Learned estimates of DFT results for known or invented materials.

S-Ge-In-As glass (26 at.% Ge, 20 at.% In and 5 at.% As, balance S)
functional: ML-r2SCAN
remark: a learned potential made the glass
static dielectric constant: 18.7

hafnium yttrium oxide glass (Hf0.77Y0.23O1.885)
functional: ML-r2SCAN
remark: a learned potential made the glass
static dielectric constant: 19.3